# Surrogate-model predictions for known or invented materials

Compound	Theory	Remark	Electron barrier [eV]
Al$_{0.6}$Lu$_{0.4}$O$_{1.5}$ on top of 4H-SiC	ML-r2SCAN with hybrid band edges	a learned potential made the glass; this method failed a lab check	0.74
amorphous Ho0.9Zn0.1O1.45 on monolayer WS2	ML-r2SCAN with hybrid band edges	a learned potential made the glass; this method failed a lab check; 4f levels left out	2.78
Sc$_{0.7}$Zr$_{0.3}$O$_{1.65}$ on top of ML WSe$_{2}$	ML-r2SCAN with hybrid band edges	a learned potential made the glass; this method failed a lab check	1.75
Al$_{0.6}$Ge$_{0.4}$O$_{1.24}$N$_{0.31}$ on top of GaN	ML-r2SCAN with hybrid band edges	a learned potential made the glass; this method failed a lab check	1.57